Approximate values: calculated results with some random noise added.

In this work, the association energy (neutral pair from neutral constituents, isolated defects minus complex) for the Ge(Si)–B(Si) complex in 4H-carborundum at the approximate hybrid DFT (HSE06) level is about 0.40 eV.
The approximate hybrid DFT (HSE06) functional places the association energy (neutral pair from neutral constituents, isolated defects minus complex) for the Fᵢ–Fᵢ complex in zinc-blende Si₀.₅Ge₀.₅ (ordered alloy structure) (remark: F_i–F_i(0) can rearrange into a lower defect; F_i can rearrange into a lower defect) at 2.2 eV.
Estimated association energy (neutral pair from neutral constituents, isolated defects minus complex) for the V(Si)–P(Si) complex in β-carborundum (remark: P_Si–v_Si can rearrange into a lower defect; v_Si can rearrange into a lower defect) (approximate hybrid DFT (HSE06)): 1.39 eV.
The approximate hybrid DFT (HSE06) number for the association energy (neutral pair from neutral constituents, isolated defects minus complex) of the N(O)–Ga(Sn) complex in alpha-tin(II) oxide (P4/nmm, No. 129) is 0.5 eV.
Approximate hybrid DFT (HSE06) puts the association energy (neutral pair from neutral constituents, isolated defects minus complex) for As on Si's site next to S on O's site in alpha-quartz SiO2 (P3221) at 1.39 eV.
The association energy (neutral pair from neutral constituents, isolated defects minus complex) that approximate hybrid DFT (HSE06) assigns to Na on Cu's site next to interstitial H in Cu2O (Pn-3m) is 0.0 eV.
Result for the In(Cd)–Ga(Cd) complex in zinc-blende cadmium(II) telluride, approximate hybrid DFT (HSE06) level, association energy (neutral pair from neutral constituents, isolated defects minus complex): about -0.15 eV.
For the Zn(Sn)–Nb(Sn) complex in cassiterite (tin(IV) oxide), the approximate hybrid DFT (HSE06) association energy (neutral pair from neutral constituents, isolated defects minus complex) is 3.1 eV.
The approximate hybrid DFT (HSE06) functional places the association energy (neutral pair from neutral constituents, isolated defects minus complex) for the V(W)–Ta(W) complex in tungstenite (tungsten(IV) sulfide) (P6₃/mmc, No. 194) at about 0.0 eV.
The association energy (neutral pair from neutral constituents, isolated defects minus complex) for the Hᵢ–As(Ge) complex in rutile germanium(IV) oxide, according to approximate hybrid DFT (HSE06), is 1.0 eV.
Based on approximate hybrid DFT (HSE06), the association energy (neutral pair from neutral constituents, isolated defects minus complex) for the Zr(Ga)–Hf(Ga) complex in beta-gallium sesquioxide (C2/m, No. 12) is estimated at about 0.0 eV.
The approximate hybrid DFT (HSE06) data give the association energy (neutral pair from neutral constituents, isolated defects minus complex) for the Sn(Ga)–Si(Ga) complex in beta-gallium sesquioxide as -0.33 eV.
